triclinic C$_{30}$H$_{26}$MnCl$_4$O$_4$Rh$_2$ in P$\bar{1}$ | ML-r2SCAN+rVV10 shifted to the HSE06 gap | η$_{max}$ of an ideal 0.5 μm thick solar cell (direct transitions only) 4.3 %
rhombohedral Ac$_2$Sc$_3$B$_3$F$_{24}$ in R3 | ML-r2SCAN shifted to the HSE06 gap | η$_{max}$ of an ideal 0.5 μm thick solar cell (direct transitions only) 0.0 %
hexagonal MgGe$_3$Sb$_3$O$_9$F$_5$ in P$\bar{6}$2m | ML-r2SCAN shifted to the HSE06 gap | η$_{max}$ of an ideal 0.5 μm thick solar cell (direct transitions only) 0.0 %
monoclinic Ca$_2$Pd(GeO$_4$)$_2$ in C2/m | ML-r2SCAN shifted to the HSE06 gap | η$_{max}$ of an ideal 0.5 μm thick solar cell (direct transitions only) 0.4 %